Machine-learning estimates, not calculations

Pm3̄m NbRh₃(100)/P4/nmm TaMoN(001) junction; surrogate r2SCAN+rVV10; W_sep 2.85 J/m²
I4/mmm TiH2(101) on Pm-3m Ba3SnO(110); surrogate r2SCAN+rVV10; W_sep 0.72 J/m²
P63/mmc Be(0001) on Fm-3m K2PdCl6(111); surrogate r2SCAN+rVV10 (remark: this method failed a lab check: work of separation); W_sep 0.72 J/m²
P4/mmm CoPt(101)/P2/c ScNbO₄(010) junction; surrogate r2SCAN+rVV10 (remark: this method failed a lab check: work of separation); W_sep 0.98 J/m²